Within ML-r2SCAN, GaZn₂Ir₂ (P4/mbm, no. 127) is found to have a volume of 15.0 Å³ per atom.

Within ML-r²SCAN+U, Hf4Mn4O11 (Pm) is found to have a volume of 12.1 Å³ per atom.